formula  symmetry  method  estimated minimum direct band gap [eV]
triclinic Si11H10N2O6  P-1  ML-r2SCAN+rVV10  3.2